These calculated values have been blurred a little, so none is exact

{"formula": "ferroelectric orthorhombic HfO2", "case": "O vacancy beside substitutional N on the O sublattice", "xc": "approximate HSE06", "remark": "the host may rearrange around N_O–v_O(+7); N_O–v_O(+7) may not be converged; N_O–v_O(+6) may not be converged; a level of N_O–v_O may be missing", "+7/+6 level relative to the VBM [eV]": 0.12}
{"formula": "monoclinic Ga2O3", "case": "F_O-H_i pair", "xc": "approximate HSE06", "pair binding energy at total charge 0 [eV]": 0.4}
{"formula": "SiC", "sg": "F-43m", "case": "Br in interstitial configuration carrying total charge -1, 3C", "xc": "approximate r2SCAN", "remark": "The final single points moved r2SCAN's barrier by -0.14 eV, so it depends on the k-points, or on which electronic state a run finds", "energy barrier for diffusion (excluding formation) (in all three dimensions) [eV]": 1.12}
{"formula": "Si3N4", "sg": "P63/m", "case": "migration of interstitial gold, β-phase, charge +1", "xc": "approximate HSE06", "migration energy (along [0 0 1]) [eV]": 0.11}